crystal, space group, case, method, remark, result
tin-antimony amorphous alloy (90 at.% Sn and 10 at.% Sb), -, -, ML-r2SCAN with HSE06's shift, a learned potential made the glass; this method failed a lab check, predicted Tauc gap 0.4 eV
HoNiSb4, "Cmcm, no. 63", -, ML-r²SCAN, -, plasma frequency 3.9 eV
ZnGa2SeO3, P1, -, ML-HSE06, -, predicted band-gap energy 2.7 eV
PtS, P42/mmc, "N on S's site, in the growth that favours it most", ML-r2SCAN with HSE06 band edges, further charges may be stable, formation energy (E_F = E_g/2) 3.1 eV
a-Si0.66P0.19B0.15Ox, -, -, ML-r2SCAN+rVV10, a learned potential made the glass, ΔE_f -2.8 eV per atom
amorphous SiO2/HfO2 with an oxide layer of 50% Na and 50% Eu, -, -, ML-r²SCAN, a learned potential made the glass; this method failed a lab check; the HfO2 is largely crystalline, V_th shift -1.08 V
monolayer MoSSe (Se side down) on PdTe2, -, -, ML-r2SCAN+rVV10 with HSE06 band edges, this method failed a lab check, electron Schottky barrier 1.1 eV
"a-Si-B-Hf-O-N (cation ratio Si:B:Hf = 65:23:12, N/(N+O) = 0.62)", -, -, ML-r2SCAN+rVV10, a learned potential made the glass, mass density 3.6 g/cm³
ZnZrN2, "R-3m, no. 166", temperature: 300, ML-r²SCAN, -, direction-averaged phonon thermal conductivity of the isotopically pure crystal at 300 K from the Boltzmann transport equation with r2SCAN 5 W/m-K
Nb2Se3/GaN(0001), -, -, ML-r2SCAN with HSE06 band edges, this method failed a lab check, electron Schottky barrier 0.1 eV
amorphous Ge90Sc10 oxide, -, -, an ML model of a learned potential, -, mass density 3.2 g/cm³
Sc2Ir3Zn9, C2/c, (50-1) surface, ML-r²SCAN, -, specific surface energy 1.5 J/m²
Rh2ZnIn, Fm-3m, -, ML-r²SCAN, -, plasma frequency 5.8 eV
GaN channel with an a-Hf0.7Al0.3N1.23 dielectric, -, -, ML-r2SCAN with hybrid band edges, a learned potential made the glass; this method failed a lab check, "conduction band offset (CBO, Hf0.7Al0.3N1.23 minus GaN) 0.4 eV"
CsBaTaO4, "P4/nmm, no. 129", -, ML-r2SCAN+rVV10, -, predicted band-gap energy 2.6 eV
CaSiN2, "Pna21, no. 33", -, ML-r²SCAN, -, formation energy -1.5 eV per atom